A machine-learned model estimated all of the following values to approximate the stated functional; they are not calculations or measurements. Some random noise has been added.

In ML-estimated HSE06, the interstitial binding energy (relative to the existing neutral cluster and a distant neutral interstitial, positive if bound) associated with the Ag interstitial added to a single SV defect in Ge (Fd-3m) is 3.4 eV.
For substitutional Be on the Si site located at the Si(110)/Rh2Si boundary (remark: an idealized interface), ML-estimated r2SCAN gives the best-site segregation energy (interface minus semiconductor interior) as -1.9 eV.
Next is the nearest-neighbour configuration of Cd occupying one Si site and an extra Au atom between lattice sites in HfSiO4, where ML-estimated HSE06 puts the binding energy (cost of moving the two defects far apart, all species neutral) at about 3.9 eV.
Within the ML-estimated HSE06 approximation, the pair binding energy for substitutional Ba on the Si site adjacent to the In_Si substitutional defect in SiGe (remark: all defects neutral) takes the value about 0.5 eV.
